Learned estimates of DFT results (not calculations).

ML-r2SCAN+rVV10 run on trigonal Pr₂O₂Se(011̄1)/hexagonal Tm(101̄0), lattice match 4 finished: shortest interatomic distance across the interface = 2.2 Å
ML-r2SCAN+rVV10 run on I-4 Ti3Ge(110) on Fm-3m Cu(111), fit 2 finished: shortest interatomic distance across the interface = 2.4 Å
ML-r2SCAN+rVV10 run on AlB2-type YSi₂(112̄0)/C-type Dy₂O₃(110) finished: shortest interatomic distance across the interface = 1.8 Å
ML-r2SCAN+rVV10 run on Pm-3m HfIr3(110) on I4/mmm OsAl2(001) finished: shortest interatomic distance across the interface = 2.4 Å